| compound | functional | remark | result |
|---|---|---|---|
| SrSn0.75Ge0.25O3/Ca0.5Pb0.5SnO3 on KTaO3(001) | an ML model of a dielectric-dependent hybrid + SOC | this method failed a lab check | conduction band lineup (Ca0.5Pb0.5SnO3 measured from SrSn0.75Ge0.25O3) 0.69 eV |
| SrHfO3/PbHf0.25Ti0.75O3 heterojunction, strained to CaZrO3 (001) | an ML model of a dielectric-dependent hybrid + SOC | this method failed a lab check | conduction band lineup (PbHf0.25Ti0.75O3 measured from SrHfO3) -2.44 eV |
| KTa0.75Sb0.25O3/KTaO3 on AgNbO3(001) | an ML model of a dielectric-dependent hybrid + SOC | this method failed a lab check | conduction band lineup (KTaO3 measured from KTa0.75Sb0.25O3) -0.22 eV |
| LaAl0.75Sc0.25O3/Ba0.5Sr0.5Sn0.75Ge0.25O3 heterojunction, strained to LaInO3 (001) | an ML model of a dielectric-dependent hybrid + SOC | this method failed a lab check | conduction band lineup (Ba0.5Sr0.5Sn0.75Ge0.25O3 measured from LaAl0.75Sc0.25O3) -3.25 eV |
| Ba0.5Sr0.5ZrO3/PbSnO3 on BaTi0.25Ge0.75O3(001) | an ML model of a dielectric-dependent hybrid + SOC | this method failed a lab check | conduction band lineup (PbSnO3 measured from Ba0.5Sr0.5ZrO3) -1.45 eV |
| PbHfO3/PbZr0.25Ti0.75O3 heterojunction, strained to NaNbO3 (001) | an ML model of a dielectric-dependent hybrid + SOC | this method failed a lab check | conduction band lineup (PbZr0.25Ti0.75O3 measured from PbHfO3) -0.41 eV |
| AgTaO3/BiLuO3 heterojunction, strained to LaAl0.75Sc0.25O3 (001) | an ML model of a dielectric-dependent hybrid + SOC | this method failed a lab check | conduction band lineup (BiLuO3 measured from AgTaO3) 1.00 eV |
| NaNbO3/Y0.5Bi0.5ScO3 on AgTaO3(001) | an ML model of a dielectric-dependent hybrid + SOC | this method failed a lab check | conduction band lineup (Y0.5Bi0.5ScO3 measured from NaNbO3) 1.75 eV |
| La0.5Bi0.5Lu0.5Y0.5O3/Ba0.5Pb0.5Zr0.5Sn0.5O3 heterojunction, strained to LaInO3 (001) | an ML model of a dielectric-dependent hybrid + SOC | this method failed a lab check | conduction band lineup (Ba0.5Pb0.5Zr0.5Sn0.5O3 measured from La0.5Bi0.5Lu0.5Y0.5O3) -0.14 eV |
| β-AlGaO3/β-Al1.5In0.25Ga0.25O3 on β-Al1.25Ga0.75O3(001) | an ML model of a dielectric-dependent hybrid + SOC | this method failed a lab check | conduction band lineup (β-Al1.5In0.25Ga0.25O3 measured from β-AlGaO3) -0.12 eV |
| SrSnO3/K0.5Ag0.5TaO3 on Ba0.5Ca0.5HfO3(001) | an ML model of a dielectric-dependent hybrid + SOC | this method failed a lab check | conduction band lineup (K0.5Ag0.5TaO3 measured from SrSnO3) 0.08 eV |
| NaTaO3/SrTiO3 on CaHfO3(001) | an ML model of a dielectric-dependent hybrid + SOC | this method failed a lab check | conduction band lineup (SrTiO3 measured from NaTaO3) -0.31 eV |
| PbSnO3/SrHf0.5Sn0.5O3 heterojunction, strained to La0.5Bi0.5ScO3 (001) | an ML model of a dielectric-dependent hybrid + SOC | this method failed a lab check | conduction band lineup (SrHf0.5Sn0.5O3 measured from PbSnO3) 2.62 eV |
| KTaO3/Ca0.5Pb0.5Hf0.25Ge0.75O3 heterojunction, strained to K0.5Ag0.5NbO3 (001) | an ML model of a dielectric-dependent hybrid + SOC | this method failed a lab check | conduction band lineup (Ca0.5Pb0.5Hf0.25Ge0.75O3 measured from KTaO3) 0.81 eV |
| SrTiO3/SrSnO3 on PrScO3(001) | an ML model of a dielectric-dependent hybrid + SOC | this method failed a lab check | conduction band lineup (SrSnO3 measured from SrTiO3) 0.02 eV |
| Sr0.5Pb0.5TiO3/KNbO3 heterojunction, strained to LaScO3 (001) | an ML model of a dielectric-dependent hybrid + SOC | this method failed a lab check | conduction band lineup (KNbO3 measured from Sr0.5Pb0.5TiO3) -0.51 eV |
| β-Al0.75Ga1.25O3/β-Al1.25Ga0.75O3 heterojunction, strained to β-In0.25Ga1.75O3 (010) | an ML model of a dielectric-dependent hybrid + SOC | this method failed a lab check | conduction band lineup (β-Al1.25Ga0.75O3 measured from β-Al0.75Ga1.25O3) 0.49 eV |
| NaNbO3/Sr0.5Pb0.5Sn0.25Ti0.75O3 heterojunction, strained to SrTiO3 (001) | an ML model of a dielectric-dependent hybrid + SOC | this method failed a lab check | conduction band lineup (Sr0.5Pb0.5Sn0.25Ti0.75O3 measured from NaNbO3) 0.34 eV |
| NaTaO3/SrZr0.75Sn0.25O3 on PbHfO3(001) | an ML model of a dielectric-dependent hybrid + SOC | this method failed a lab check | conduction band lineup (SrZr0.75Sn0.25O3 measured from NaTaO3) 1.86 eV |
| Ba0.5Sr0.5ZrO3/NaNb0.75Sb0.25O3 heterojunction, strained to SrTiO3 (001) | an ML model of a dielectric-dependent hybrid + SOC | this method failed a lab check | conduction band lineup (NaNb0.75Sb0.25O3 measured from Ba0.5Sr0.5ZrO3) -1.75 eV |
| LaAl0.75Sc0.25O3/AgTaO3 heterojunction, strained to KTa0.25Nb0.75O3 (001) | an ML model of a dielectric-dependent hybrid + SOC | this method failed a lab check | conduction band lineup (AgTaO3 measured from LaAl0.75Sc0.25O3) -2.10 eV |
| β-Al0.75In0.5Ga0.75O3/β-Al0.5Ga1.5O3 heterojunction, strained to β-AlGaO3 (010) | an ML model of a dielectric-dependent hybrid + SOC | this method failed a lab check | conduction band lineup (β-Al0.5Ga1.5O3 measured from β-Al0.75In0.5Ga0.75O3) 0.66 eV |
| BiAl0.75Lu0.25O3/BaSn0.25Ge0.75O3 heterojunction, strained to KNbO3 (001) | an ML model of a dielectric-dependent hybrid + SOC | this method failed a lab check | conduction band lineup (BaSn0.25Ge0.75O3 measured from BiAl0.75Lu0.25O3) -1.98 eV |
| K0.5Ag0.5NbO3/KTaO3 heterojunction, strained to CaZrO3 (001) | an ML model of a dielectric-dependent hybrid + SOC | this method failed a lab check | conduction band lineup (KTaO3 measured from K0.5Ag0.5NbO3) 0.59 eV |